Values estimated by a neural network

When Li2UI6 (space group P43212) (at 300 K) is calculated with ML-r²SCAN+rVV10, the isotopically pure lattice thermal conductivity is 0.47 W/(m K).

When Zn2GeS4 (space group I-42m) (temperature: 300) is calculated with ML-DFT-r2SCAN, the mean lattice thermal conductivity with one isotope of each element at 300 K by the Boltzmann equation in r2SCAN is 12.8 W/(m K).

We ran ML-DFT-r2SCAN on Zn2B2O5 (space group R3m) and found that its mean lattice thermal conductivity with one isotope of each element at 300 K by the Boltzmann equation in r2SCAN is 8.1 W/(m K).

We ran ML-DFT-r2SCAN on Ba2MnAlN3 (space group Cm) (temperature: 300) and found that its mean lattice thermal conductivity with one isotope of each element at 300 K by the Boltzmann equation in r2SCAN is 4.1 W/(m K).